Estimated by a model fitted to DFT

We ran surrogate HSE06 on N on O's site next to interstitial C in θ-Al2O3 (remark: shallow levels aren't counted) and found that its ε(-1/-3) referenced to the valence band edge is 5.91 eV. We ran ML-HSE06 on a complex of a Nb_Hf substitution and interstitial Co in baddeleyite-type HfO2 (remark: shallow levels aren't counted) and found that its -1/-2 thermodynamic level (from VBM) is 5.27 eV. We ran ML-estimated HSE06 on a single Zn interstitial and an interstitial Zn atom on neighbouring sites in wurtzite ZnO (remark: shallow levels aren't counted) and found that its ε(+4/+2) above the valence band maximum is 1.99 eV. When the N vacancy as a nearest neighbour of an extra Na atom between lattice sites in wurtzite GaN is calculated with surrogate HSE06 (remark: shallow levels aren't counted), the transition level for +1/0 relative to the VBM is 2.51 eV. We ran surrogate HSE06 on a beryllium atom occupying a hafnium site paired with a lanthanum atom occupying a zirconium site in HfZrO4 [Pc] (an ordered alloy) (remark: shallow levels aren't counted) and found that its (0/-1) level measured from the valence band maximum is 1.06 eV. We ran ML-predicted HSE06 on an empty O lattice site and an extra C atom between lattice sites side by side in α-quartz SiO2 (remark: shallow levels aren't counted) and found that its energy of the -1/-2 transition above the valence band top is 6.8 eV. When the V_Si-Co_i pair in diamond cubic Si [Fd-3m] is calculated with ML-predicted HSE06 (remark: shallow levels aren't counted), the transition level above valence band (+1/0) is 0.13 eV. We ran estimated HSE06 on a single Ba atom replacing Zr paired with substitutional Ag on the Zr site at nearest-neighbour distance in monoclinic ZrO2 (remark: shallow levels aren't counted) and found that its transition level for -3/-5 relative to the VBM is 2.59 eV. We ran ML-predicted HSE06 on the nearest-neighbour pair of Zr on the Al sublattice and the Mn-on-Al substitution in w-AlN (remark: shallow levels aren't counted) and found that its thermodynamic +1/0 level above the valence band is 1.75 eV. When Li on Al's site next to interstitial C in B3 AlAs is calculated with estimated HSE06 (remark: shallow levels aren't counted), the energy of the 0/-1 transition above the valence band top is 1.19 eV. When Ge on In's site next to interstitial Be in c-In2O3 is calculated with ML-predicted HSE06 (remark: shallow levels aren't counted), the ε(+3/+1) referenced to the valence band edge is 2.51 eV. When interstitial Cu and the Be-on-Si substitution side by side in 4H-SiC is calculated with ML-estimated HSE06 (remark: shallow levels aren't counted), the transition level above valence band (0/-1) is 0.54 eV. When fluorine replacing a nitrogen atom next to a manganese atom at an interstitial site in bulk hexagonal BN is calculated with ML-HSE06 (remark: shallow levels aren't counted), the position of the +1/0 level above the VBM is 3.15 eV. When a Ge atom occupying an In site next to Mg at a Ga site in InGaZnO4 [P2/m] (an ordered alloy) is calculated with ML-estimated HSE06 (remark: shallow levels aren't counted), the +1/0 charge-state transition energy above the VBM is 0.17 eV. When interstitial Be next to interstitial O in β-Si3N4 is calculated with surrogate HSE06 (remark: shallow levels aren't counted), the transition level above valence band (+2/+1) is 0.8 eV. When an empty N lattice site as a nearest neighbour of the V_N defect in Si2N2O [Cmc21] is calculated with surrogate HSE06 (remark: shallow levels aren't counted), the E(+1/0) − E_VBM is 2.29 eV.